Surrogate-model predictions

Calculations on the Pd interstitial in charge state +2 in ZrO2 (P42/nmc) (tetragonal) with ML-estimated r2SCAN yield a migration barrier of 2.22 eV.